Output of a DFT surrogate for known or invented materials:

According to ML-r2SCAN+rVV10, CrN6Ta3 in Ia-3 has an estimated bandgap of 0.14 eV. According to ML-r²SCAN, the (110) Ba2MgO6S surface in Fm-3m has an ionization energy of 5.35 eV. According to ML-r²SCAN, F3NaZn in Pm-3m (remark: without LO-TO splitting) has a highest optical phonon frequency at Γ of 462 cm⁻¹. At the ML-r2SCAN+rVV10 level, the Tb2O2Te(101)/TbMg(110) interface, fit 3 (remark: this method failed a lab check) shows a W_sep of 1.32 J/m².